Machine-learning estimates, not calculations

Task: estimate the ML-predicted r2SCAN+rVV10 result for ZrIr₃(100) [Pm3̄m] grown on ScB₂(112̄0) [P6/mmm].
Answer: separation work 5.4 J/m²

Task: estimate the ML-predicted r2SCAN+rVV10 result for CaMoO₄(112) (scheelite structure) with a CuAu(101) overlayer (remark: this method failed a lab check: a work of adhesion's change between two substrates).
Answer: ideal work of separation (W_sep) 0.5 J/m²

Q: What does ML-predicted r2SCAN+rVV10 give for Cr₃C₂(100) [Pnma] grown on NbN(101̄0) [P6̄m2]?
A: The separation work is 3.9 J/m².

Task: estimate the ML-predicted r2SCAN+rVV10 result for Ru₇B₃(112̄0) [P6₃mc] grown on Mo(100) [Im3̄m].
Answer: separation work 5.6 J/m²